* intermetallic V2IrGa (space group R-3m): ML-DFT-r2SCAN bulk modulus B0 206 GPa
* LiZr6MnCuN4 (space group Pmn2_1): ML-DFT (LDA) bulk modulus B0 184 GPa